Surrogate-model predictions

surrogate r2SCAN+rVV10 run on Fm-3m NiSi2(110) on Pbcn W2C(010) finished: work of separation W_sep = 3.64 J/m^2
surrogate r2SCAN+rVV10 run on P-6m2 MoP(0001) on P-3m1 SrZn2P2(0001) (remark: this method failed a lab check: work of separation) finished: work of separation W_sep = 2.75 J/m^2
surrogate r2SCAN+rVV10 run on MoSi₂(101) (I4/mmm) grown on CoSi(100) (P2₁3) finished: work of separation W_sep = 3.39 J/m^2
surrogate r2SCAN+rVV10 run on Mg(0001) on AlF3(10−10) (rhombohedral trifluoride structure) (remark: this method failed a lab check: a work of adhesion's change between two substrates) finished: work of separation W_sep = 0.67 J/m^2
surrogate r2SCAN+rVV10 run on Mg₃Sb₂(0001) (P3̄m1) grown on B₆O(0001) (R3̄m) finished: work of separation W_sep = 1.46 J/m^2
surrogate r2SCAN+rVV10 run on Fd-3m HfMo2(100) on P4/nmm Ta2Se(001) finished: work of separation W_sep = 1.88 J/m^2
surrogate r2SCAN+rVV10 run on Y₄C₅(100) (Pbam) grown on Li(100) (Im3̄m) finished: work of separation W_sep = 1.41 J/m^2
surrogate r2SCAN+rVV10 run on NbN(101̄2) (P6̄m2) grown on KNbO₃(100) (Amm2) (remark: this method failed a lab check: work of separation) finished: work of separation W_sep = 1.78 J/m^2
surrogate r2SCAN+rVV10 run on HfTe₂(0001) (P3̄m1) grown on Cr₃C(010) (Pnma) finished: work of separation W_sep = 1.83 J/m^2
surrogate r2SCAN+rVV10 run on ThN(100) (Fm3̄m) grown on Li(100) (Im3̄m) finished: work of separation W_sep = 1.34 J/m^2
surrogate r2SCAN+rVV10 run on La₂O₂S(011̄1) (P3̄m1) grown on RbTmS₂(101̄1) (R3̄m) finished: work of separation W_sep = 0.87 J/m^2
surrogate r2SCAN+rVV10 run on NiO(100) (Fm3̄m) grown on NaBr(100) (Fm3̄m) finished: work of separation W_sep = 0.44 J/m^2